Estimates for ideal, clean interfaces

estimated r2SCAN+rVV10 run on R-3m CdCl2(0001) with a Fd-3m LaNi2(111) overlayer (remark: this method failed a lab check: work of separation) finished: work of separation = 0.7 J/m²